These calculated values have been blurred a little, so none is exact

[approximate HSE06] wurtzite AlN, Zr substituting for Al next to a missing Al atom (remark: v_Al can rearrange into a lower defect): neutral complex dissociation energy = 3.98 eV
[approximate HSE06] 4H-SiC, nearest-neighbor pair of substitutional Ti on the Si sublattice and a Be atom occupying a Si site: binding energy (attraction positive) for Be_Si(0) + Ti_Si(0) → Be_Si–Ti_Si(0) = 0.44 eV
[approximate HSE06] hafnon (HfSiO4), nearest-neighbour configuration of a vacancy left by a missing Hf atom and a single H interstitial: neutral complex dissociation energy = 6.14 eV
[approximate HSE06] monoclinic ZrO2 in P21/c, Ga_Zr-Hf_Zr pair (remark: the host may rearrange around Ga_Zr–Hf_Zr(+1); the host may rearrange around Ga_Zr(+1)): charge-conserving binding energy for Ga_Zr(+1) + Hf_Zr(0) → Ga_Zr–Hf_Zr(+1) = 0.15 eV
[approximate HSE06] monoclinic HfO2 in P21/c, Ba on Hf's site next to Lu on Hf's site: binding energy (positive if they attract) (Fermi level at the conduction band's bottom) = -0.19 eV
[approximate HSE06] anatase TiO2, V_Ti vacancy beside substitutional Nb on the Ti sublattice: Fermi-level-dependent binding energy at the conduction band's bottom = 0.07 eV
[approximate HSE06] cubic ZnSe, substitutional N on the Se site and one H atom in an interstitial position side by side: energy gain upon N_Se(-1) + H_i(+1) → N_Se–H_i(0) = 1.71 eV
[approximate HSE06] h-BN, Be on B's site next to Si on B's site (remark: Be_B–Si_B(-2) may not be converged): binding energy (positive if they attract) (Fermi level at the conduction band's bottom) = 0.02 eV